crystal & space group & system & method & activation energy for migration [eV] \\
\hline
FeTiSnO$_6$ & P$\bar{1}$ & titanium vacancy migration, ion charge: 2, path: the easiest & ML-r2SCAN on a learned potential's paths & 2.4 \\
zinc silicon nitride & Pna2$_1$ & zinc vacancy migration, ion charge: 2, path: the easiest & ML-HSE06 on a learned potential's paths & 0.8 \\
La$_3$WO$_6$Cl$_3$ & P6$_3$/m & tungsten vacancy migration, ion charge: 3, path: the easiest & ML-r2SCAN+rVV10 on a learned potential's paths & 2.7 \\
MgPt$_2$Ga & P4/mmm & gallium vacancy migration, path: the easiest & ML-r2SCAN on a learned potential's paths & 1.0 \\
Y2O3 & Ia-3 & Y migration by the interstitial mechanism, charge: 3, path: the easiest & ML-HSE06 on a learned potential's paths & 1.7 \\
Mn$_2$MgMoS$_4$ & Pmn2$_1$ & manganese vacancy migration, ion charge: 1, path: the easiest & ML-r2SCAN on a learned potential's paths & 0.9 \\
Zn$_2$CdS$_3$ & Cc & cadmium hopping between interstitial positions, ion charge: 2, path: the easiest & ML-r2SCAN+rVV10 on a learned potential's paths & 0.5 \\
MgBe$_{22}$C$_7$N$_6$ & Pbcm & beryllium vacancy migration, ion charge: 3, path: the easiest & ML-HSE06 on a learned potential's paths & 1.0 \\